Machine-learning estimates, not calculations

Pnma CoB(110) on Fd-3m Fe3O4(100)
functional: estimated r2SCAN+rVV10
work of separation (WoS): 2.51 J m-2